BeSn3AsN3 (space group Amm2) was studied in ML-HSE, where its estimated electronic band gap equals 0.0 eV.
Cs2NiSe16 (space group C2/c) was studied in ML-HSE, where its estimated electronic band gap equals 1.4 eV.
RuGeS4 (space group C2/m) was studied in ML-HSE, where its estimated electronic band gap equals 1.3 eV.
Within ML-HSE, Al4Ni3O9 (space group P3112) is found to have an estimated electronic band gap of 4.8 eV.